# Learned estimates of DFT results for known or invented materials (not simulated directly)

Calculations on AgGdGe (#189) with ML-r²SCAN yield a Debye temperature of 294 K.
With ML-r²SCAN, we obtain for CuGeZr (#129) a Debye temperature of 427 K.
With ML-r²SCAN, we obtain for PPt2Sc (#141) a Debye temperature of 275 K.
Calculations on InK3Te12Y6 (#187) with ML-r²SCAN yield a Debye temperature of 177 K.
Calculations on GaIn2La2Sc (#143) with ML-r²SCAN yield a Debye temperature of 244 K.
Calculations on C31PaTa15Ti15 (#164) with ML-r²SCAN yield a Debye temperature of 681 K.
Calculations on Cl4Pd (#2) with ML-r2SCAN+U+rVV10 yield a Debye temperature of 194 K.
With ML-r²SCAN, we obtain for O6PdSb2 (#136) a Debye temperature of 502 K.
With ML-r²SCAN, we obtain for HSnTi2 (#166) a Debye temperature of 399 K.
Calculations on STb2Zn8 (#123) with ML-r²SCAN yield a Debye temperature of 304 K.
With ML-r²SCAN, we obtain for HfC3O8 (P1) a Debye temperature of 379 K.
With ML-r²SCAN, we obtain for Sc3ZrAg2 (P4/mmm) a Debye temperature of 300 K.